Machine-learning estimates, not calculations

| Crystal | Method | Remark | Result |
|---|---|---|---|
| AgScO2(01-12) on a MgBr2(0001) substrate | surrogate r2SCAN+rVV10 | - | work of separation (WoS) 0.33 J/m2 |
| Re(0001) on MoN(0001) (δ-MoN structure) | surrogate r2SCAN+rVV10 | this method has passed no lab check, and failed one on pairs that react | interfacial cleavage energy 4.11 J/m2 |
| KSmS2(10-14) on a cubic CuI(100) substrate | surrogate r2SCAN+rVV10 | - | work of separation (WoS) 0.6 J/m2 |
| Ir(111) on a KLaS2(10-14) substrate | surrogate r2SCAN+rVV10 | this method failed a lab check: work of separation | work of separation (WoS) 1.45 J/m2 |
| ThRh3(100) on a NiSi(111) substrate | surrogate r2SCAN+rVV10 | - | work of separation (WoS) 5.25 J/m2 |
| InGaSb2(100) [zincblende (110)] on a t-HfO2(001) substrate | surrogate r2SCAN+rVV10 | - | work of separation (WoS) 0.33 J/m2 |
| Pnma Co2Si(101) on Cmcm TlI(111) | surrogate r2SCAN+rVV10 | this method failed a lab check: work of separation | work of separation (WoS) 1.16 J/m2 |
| Zr5Te4(110) on a TiIr3(100) substrate | surrogate r2SCAN+rVV10 | - | work of separation (WoS) 2.69 J/m2 |
| Al(001) coating on Y2SiO5(001) | surrogate r2SCAN+rVV10 | this method failed a lab check: a work of adhesion's change between two substrates | interfacial cleavage energy 0.91 J/m2 |
| NiTe2(0001) on an Al(110) substrate | surrogate r2SCAN+rVV10 | - | work of separation (WoS) 0.99 J/m2 |
| V3B2(100) on a LuTaO4(010) substrate | surrogate r2SCAN+rVV10 | this method failed a lab check: work of separation | work of separation (WoS) 1.52 J/m2 |
| Fm-3m AcH2(111) on Pnma PdSi(011) | surrogate r2SCAN+rVV10 | - | work of separation (WoS) 2 J/m2 |
| TiSe2(0001) on a Zr2Ni(101) substrate | surrogate r2SCAN+rVV10 | - | work of separation (WoS) 2.1 J/m2 |
| Mg(0001) coating on NiSi(111) | surrogate r2SCAN+rVV10 | this method has passed no lab check, and failed one on pairs that react | interfacial cleavage energy 2.29 J/m2 |
| Fm-3m Ni(110) on Fm-3m Rh(111) | surrogate r2SCAN+rVV10 | - | work of separation (WoS) 4.2 J/m2 |
| RbLuSe2(0001) on a cubic SrZrO3(100) substrate | surrogate r2SCAN+rVV10 | - | work of separation (WoS) 0.41 J/m2 |
| Rh(111) on an α-W(110) substrate | surrogate r2SCAN+rVV10 | - | work of separation (WoS) 5.88 J/m2 |
| W5Si3(110) on a LaZn5(0001) substrate | surrogate r2SCAN+rVV10 | - | work of separation (WoS) 3.46 J/m2 |
| ScAl3(110) on a KDyS2(10-14) substrate | surrogate r2SCAN+rVV10 | this method failed a lab check: work of separation | work of separation (WoS) 1.03 J/m2 |
| CaSnF6(01-12) on a ScVO4(100) substrate | surrogate r2SCAN+rVV10 | - | work of separation (WoS) 0.96 J/m2 |
| Im-3m W(110) on R-3 Pd20Te7(11-20) | surrogate r2SCAN+rVV10 | - | work of separation (WoS) 4.09 J/m2 |
| BaSnO3(100) on a Ba2NF(10-14) substrate | surrogate r2SCAN+rVV10 | - | work of separation (WoS) 2.83 J/m2 |
| ErSb(100) on an Ir(111) substrate | surrogate r2SCAN+rVV10 | - | work of separation (WoS) 2.86 J/m2 |
| Ge(100) on a PrBr3(10-11) substrate | surrogate r2SCAN+rVV10 | - | work of separation (WoS) 0.44 J/m2 |
| TiSb2(101) on a Cu(111) substrate | surrogate r2SCAN+rVV10 | - | work of separation (WoS) 2.15 J/m2 |
| I4/mmm NbPd3(112) on P63/mmc RhTe(10-10) | surrogate r2SCAN+rVV10 | - | work of separation (WoS) 2.23 J/m2 |
| Cd(0001) coating on YPO4(100) | surrogate r2SCAN+rVV10 | this method failed a lab check: a work of adhesion's change between two substrates | interfacial cleavage energy 0.44 J/m2 |
| CuPd(110) on TaB(111) (CrB structure) | surrogate r2SCAN+rVV10 | this method has passed no lab check, and failed one on pairs that react | interfacial cleavage energy 4.07 J/m2 |
| TiC(100) on a CaSO4(010) substrate | surrogate r2SCAN+rVV10 | this method failed a lab check: work of separation | work of separation (WoS) 0.62 J/m2 |
| R-3m RbTbS2(10-14) on P-3m1 CaI2(0001) | surrogate r2SCAN+rVV10 | - | work of separation (WoS) 0.21 J/m2 |
| Nb3Sn(110) on a Cr3Si(100) substrate | surrogate r2SCAN+rVV10 | - | work of separation (WoS) 4.94 J/m2 |
| Ta(110) on a Ru(10-10) substrate | surrogate r2SCAN+rVV10 | - | work of separation (WoS) 6.25 J/m2 |